{"formula": "BaSnO3/KNbO3 heterojunction, strained to SrTiO3 (001)", "xc": "an ML model of a dielectric-dependent hybrid + spin-orbit coupling", "remark": "this method failed a lab check", "band offset CBM(second layer) − CBM(first layer) [eV]": -0.4}
{"formula": "β-Ga2O3/β-(AlxGa1−x)2O3 (x = 0.125) heterojunction, strained to β-AlIn0.25Ga0.75O3 (−201)", "xc": "an ML model of a dielectric-dependent hybrid + spin-orbit coupling", "remark": "this method failed a lab check", "band offset CBM(second layer) − CBM(first layer) [eV]": 0.2}
{"formula": "β-(AlxGa1−x)2O3 (x = 0.375)/β-(AlxGa1−x)2O3 (x = 0.625) heterojunction, strained to β-Al0.25Ga1.75O3 (010)", "xc": "an ML model of a dielectric-dependent hybrid + spin-orbit coupling", "remark": "this method failed a lab check", "band offset CBM(second layer) − CBM(first layer) [eV]": 0.5}
{"formula": "SrZrO3/Sr0.5Pb0.5Sn0.5Ti0.5O3 heterojunction, strained to Ba0.5Sr0.5ZrO3 (001)", "xc": "an ML model of a dielectric-dependent hybrid + spin-orbit coupling", "remark": "this method failed a lab check", "band offset CBM(second layer) − CBM(first layer) [eV]": -1.1}
{"formula": "β-Al1.5In0.25Ga0.25O3/β-Al1.25In0.25Ga0.5O3 heterojunction, strained to β-Ga2O3 (−201)", "xc": "an ML model of a dielectric-dependent hybrid + spin-orbit coupling", "remark": "this method failed a lab check", "band offset CBM(second layer) − CBM(first layer) [eV]": -0.2}
{"formula": "LaAlO3/PbTiO3 heterojunction, strained to AgNbO3 (001)", "xc": "an ML model of a dielectric-dependent hybrid + spin-orbit coupling", "remark": "this method failed a lab check", "band offset CBM(second layer) − CBM(first layer) [eV]": -1.9}
{"formula": "β-Al1.25Ga0.75O3/β-Al0.75Ga1.25O3 on β-Ga2O3(−201)", "xc": "an ML model of a dielectric-dependent hybrid + spin-orbit coupling", "remark": "this method failed a lab check", "band offset CBM(second layer) − CBM(first layer) [eV]": -0.5}
{"formula": "β-Al0.25In0.5Ga1.25O3/β-(AlxIn1−x)2O3 (x = 0.75) heterojunction, strained to β-Al1.25In0.5Ga0.25O3 (010)", "xc": "an ML model of a dielectric-dependent hybrid + spin-orbit coupling", "remark": "this method failed a lab check", "band offset CBM(second layer) − CBM(first layer) [eV]": 1.1}
{"formula": "Ca0.5Pb0.5Zr0.25Ti0.75O3/LaScO3 heterojunction, strained to SrTiO3 (001)", "xc": "an ML model of a dielectric-dependent hybrid + spin-orbit coupling", "remark": "this method failed a lab check", "band offset CBM(second layer) − CBM(first layer) [eV]": 2.6}
{"formula": "Ba0.5Ca0.5HfO3/PbHf0.25Ge0.75O3 on AgTa0.25Sb0.75O3(001)", "xc": "an ML model of a dielectric-dependent hybrid + spin-orbit coupling", "remark": "this method failed a lab check", "band offset CBM(second layer) − CBM(first layer) [eV]": -1.7}
{"formula": "KTa0.5Nb0.5O3/AgTa0.25Nb0.75O3 on SrTiO3(001)", "xc": "an ML model of a dielectric-dependent hybrid + spin-orbit coupling", "remark": "this method failed a lab check", "band offset CBM(second layer) − CBM(first layer) [eV]": -0.1}
{"formula": "PbTiO3/BaxPb1−xHfO3 (x = 0.5) heterojunction, strained to KTa0.5Sb0.5O3 (001)", "xc": "an ML model of a dielectric-dependent hybrid + spin-orbit coupling", "remark": "this method failed a lab check", "band offset CBM(second layer) − CBM(first layer) [eV]": 1.1}
{"formula": "SrZrO3/KTaO3 heterojunction, strained to PbTiO3 (001)", "xc": "an ML model of a dielectric-dependent hybrid + spin-orbit coupling", "remark": "this method failed a lab check", "band offset CBM(second layer) − CBM(first layer) [eV]": -1.9}
{"formula": "β-Al0.25In0.25Ga1.5O3/β-AlxIn1−xGaO3 (x = 0.5) heterojunction, strained to β-Al0.25Ga1.75O3 (−201)", "xc": "an ML model of a dielectric-dependent hybrid + spin-orbit coupling", "remark": "this method failed a lab check", "band offset CBM(second layer) − CBM(first layer) [eV]": 0.0}
{"formula": "β-ScGaO3/β-Ga2O3 on β-Al0.5Ga1.5O3(001)", "xc": "an ML model of a dielectric-dependent hybrid + spin-orbit coupling", "remark": "this method failed a lab check", "band offset CBM(second layer) − CBM(first layer) [eV]": -1.1}
{"formula": "BiGaO3/PbSnxTi1−xO3 (x = 0.25) heterojunction, strained to KTaO3 (001)", "xc": "an ML model of a dielectric-dependent hybrid + spin-orbit coupling", "remark": "this method failed a lab check", "band offset CBM(second layer) − CBM(first layer) [eV]": -0.4}
{"formula": "La0.5Bi0.5Al0.75Sc0.25O3/Sr0.5Pb0.5Hf0.75Ti0.25O3 on KTaO3(001)", "xc": "an ML model of a dielectric-dependent hybrid + spin-orbit coupling", "remark": "this method failed a lab check", "band offset CBM(second layer) − CBM(first layer) [eV]": -0.1}
{"formula": "Ca0.5Pb0.5SnO3/BaTiO3 on SrZr0.25Hf0.75O3(001)", "xc": "an ML model of a dielectric-dependent hybrid + spin-orbit coupling", "remark": "this method failed a lab check", "band offset CBM(second layer) − CBM(first layer) [eV]": -0.4}
{"formula": "LaScxY1−xO3 (x = 0.5)/SrZrxTi1−xO3 (x = 0.25) heterojunction, strained to LaInO3 (001)", "xc": "an ML model of a dielectric-dependent hybrid + spin-orbit coupling", "remark": "this method failed a lab check", "band offset CBM(second layer) − CBM(first layer) [eV]": -2.8}
{"formula": "BaSnxTi1−xO3 (x = 0.5)/YGaO3 heterojunction, strained to NdGaO3 (001)", "xc": "an ML model of a dielectric-dependent hybrid + spin-orbit coupling", "remark": "this method failed a lab check", "band offset CBM(second layer) − CBM(first layer) [eV]": 1.0}
{"formula": "BiGaxSc1−xO3 (x = 0.75)/SrSnO3 heterojunction, strained to LaGaO3 (001)", "xc": "an ML model of a dielectric-dependent hybrid + spin-orbit coupling", "remark": "this method failed a lab check", "band offset CBM(second layer) − CBM(first layer) [eV]": -0.3}
{"formula": "BaxSr1−xZrO3 (x = 0.5)/PbHfO3 heterojunction, strained to KNbO3 (001)", "xc": "an ML model of a dielectric-dependent hybrid + spin-orbit coupling", "remark": "this method failed a lab check", "band offset CBM(second layer) − CBM(first layer) [eV]": -1.4}
{"formula": "SrHfO3/KTaO3 heterojunction, strained to Ba0.5Sr0.5TiO3 (001)", "xc": "an ML model of a dielectric-dependent hybrid + spin-orbit coupling", "remark": "this method failed a lab check", "band offset CBM(second layer) − CBM(first layer) [eV]": -2.4}
{"formula": "KTaO3/K0.5Ag0.5Nb0.5Sb0.5O3 heterojunction, strained to KTaO3 (001)", "xc": "an ML model of a dielectric-dependent hybrid + spin-orbit coupling", "remark": "this method failed a lab check", "band offset CBM(second layer) − CBM(first layer) [eV]": 0.5}